Output of a DFT surrogate.

FePd3 (P4/mmm)
functional: ML-r²SCAN
min. plasma freq.: 5.5 eV

monoclinic scandium tantalate (110)/orthorhombic cadmium diphosphide (100)
functional: ML-r²SCAN+rVV10 with HSE06 band edges
conduction-band edge of ScTaO4 above that of CdP2: 0.5 eV

Cs2Y5PuNb2O15 (Cm)
functional: ML-r²SCAN shifted to the HSE06 gap
linear absorption coefficient (direct transitions, 589 nm): 0 per μm

O13V5Zr (P31m)
functional: ML-r²SCAN shifted to the HSE06 gap
linear absorption coefficient (direct transitions, 589 nm): 2 per μm